Estimates, from a fitted model

For each compound: ML-estimated highest phonon frequency [cm⁻¹]; ML-estimated thermal conductivity κ [W/mK]; ML-estimated average volume per atom [Å³]
LiS2 523 2.91 17.83
ZnFeB5O10 1301 8.0 8.76
Nb2Mo2C3 711 21.3 11.70
Sr3YSb3O12 785 1.72 13.44
HfC0.06N0.94 558 51 11.44
RuCu2O4 668 4.63 10.59
CuSn2I 182 4.65 28.9
NaAgO2 564 5.9 12.81
O9P2Zn4 1156 3.22 12.51
Gd4Mg5Al6 300 16.9 22.4
Sb5AuO12 836 7.0 12.55
Sr5Pt2O9 636 2.38 14.27
Eu0.96Fe3.99Ni0.01Sb11.94 252 1.77 22.5
Ge0.76Sn0.24 275 8.3 25.1
Ba0.1Pb0.9S 158 0.83 26.8
RbAg4Se3 (P4/mmm) 187 0.351 24.4
GdFe3(BS3)4 (R32) 867 2.36 17.75
AuF2 546 2.11 14.83
FeBi2O4 629 1.93 15.49